Surrogate-model predictions

{"formula": "4H-SiC", "case": "complex of an extra N atom between lattice sites and a single Au atom replacing Si at nearest-neighbour separation", "xc": "ML-estimated HSE06", "remark": "shallow levels aren't counted", "+1/0 level below the conduction band minimum [eV]": 2.58}
{"formula": "monoclinic HfO2", "case": "nearest-neighbour pair of one Fe atom in place of a host Hf atom and Te on the O sublattice", "xc": "estimated HSE06", "binding energy for all-neutral constituents [eV]": 2.43}
{"formula": "zinc-blende CdTe", "case": "Si-on-Cd substitution immediately neighbouring the H_i defect", "xc": "ML-estimated HSE06", "remark": "shallow levels aren't counted", "+3/+1 thermodynamic level (from VBM) [eV]": 0.48}
{"formula": "β-Ga2O3", "case": "single In atom replacing Ga with a single K interstitial as its nearest neighbour", "xc": "estimated HSE06", "binding energy at E_F = the host's own trapped hole's level [eV]": 0.06}